ML-r2SCAN meta-GGA gives the (10-12) surface of KLuCr2O8 (P-3m1) (from the bulk band edges) an ionization potential of 8.0 eV.

ML-r2SCAN+rVV10 predicts that the (11-2) surface of ScAs3Se6 (Pm) (from the bulk band edges) has an ionization potential of 5.3 eV.

ML-HSE06 hybrid DFT predicts that Tl2Cu2SnTe4 (113) (Fmm2) (from the bulk band edges) has an ionization potential of 5.0 eV.

ML-HSE06 hybrid DFT predicts that the (10-11) surface of Fr2NaAlF6 (R-3m) (from the bulk band edges) has an ionization potential of 7.6 eV.

ML-r2SCAN+rVV10 gives Ag2GaSbS4 (001) (P-1) (from the bulk band edges) an ionization potential of 5.6 eV.

ML-r2SCAN meta-GGA gives the (101) surface of MgGeAs2 (I-42d) (from the bulk band edges) an ionization potential of 4.6 eV.

ML-HSE06 hybrid DFT gives AlMoO4 (10-1) (C2/c) (from the bulk band edges) an ionization potential of 7.3 eV.

ML-r2SCAN+rVV10 predicts that the (110) surface of BaPdS (P213) (from the bulk band edges) has an ionization potential of 2.7 eV.

ML-r2SCAN+U predicts that trirutile-type MgTa2O6 (001) (from the bulk band edges) has an ionization potential of 6.2 eV.

ML-HSE06 hybrid DFT predicts that the (010) surface of Cs2Cu(H2P2O7)2·2H2O (P-1) (from the bulk band edges) has an ionization potential of 7.7 eV.

ML-HSE06 hybrid DFT predicts that the (310) surface of BaCuPS4 (I-4) (from the bulk band edges) has an ionization potential of 6.0 eV.

ML-HSE06 hybrid DFT predicts that K2MnAl2V3F18 (011) (Pban) (from the bulk band edges) has an ionization potential of 5.7 eV.